Hf2Th2Ta5B8C3 (space group P-1) was studied in ML-DFT (r2SCAN), where its formation energy E_f calculated with spin–orbit coupling (SOC) equals -0.75 eV per atom. WCa2Au (space group P6_3/mmc) was studied in ML-DFT (r2SCAN), where its formation energy E_f calculated with spin–orbit coupling (SOC) equals -0.12 eV per atom. Within ML-DFT (r2SCAN), Ti3PdAu2 (space group I4mm) is found to have a formation energy E_f calculated with spin–orbit coupling (SOC) of -0.52 eV per atom. K2HgCl6 (space group Fm-3m) was studied in ML-DFT (r2SCAN), where its formation energy E_f calculated with spin–orbit coupling (SOC) equals -1.30 eV per atom.